Crystal, Theory, Remark, Electron barrier [eV]
Au(111) (Fm-3m)/Ca2AsI(0001) (R-3m) stack, ML-r2SCAN+rVV10 with HSE06 band edges, this method failed a lab check, 1.4
SrTl(100) (Pm-3m)/CaF2(111) (Fm-3m) stack, ML-r2SCAN+rVV10 with HSE06 band edges, this method failed a lab check, 2.1
Pt(100) (Fm-3m)/RbAu(110) (Pm-3m) stack, ML-r2SCAN+rVV10 with HSE06 band edges, this method failed a lab check, -0.1
NbAs2(001) (C2/m)/SrCN2(01-12) (R-3m) stack, ML-r2SCAN+rVV10 with HSE06 band edges, this method failed a lab check, 1.3